compound; symmetry; method; resistivity–mean free path product (ρλ) [×10⁻¹⁶ Ω m²]
SrAgAl; Pnnm; ML-r2SCAN meta-GGA; 29.5
KWZn11; C2/m; ML-r2SCAN meta-GGA; 23.1
ZrSc3AsP3; Amm2; ML-r2SCAN meta-GGA; 25.3
CaRhGe; P4/nmm; ML-r2SCAN meta-GGA; 17.1